Machine-learning estimates, not calculations

θ-aluminum(III) oxide, interstitial chromium (Cr_{i}) diffusion, 2+ charge state by surrogate DFT-r2SCAN -> migration barrier 0.83 eV
3C-carborundum, migration of the In_{C}–V_{C} pair, 1+ charge state by ML-predicted DFT-HSE06 -> migration barrier 6.5 eV